ML estimates for known or invented materials (not calculations):

formula  space group  theory  IP [eV]
(100) triclinic RhP3O9 surface  P-1, no. 2  ML-r2SCAN meta-GGA  7.2
(110) orthorhombic Cs2YReN4 surface  Pmn21, no. 31  ML-r2SCAN meta-GGA  2.6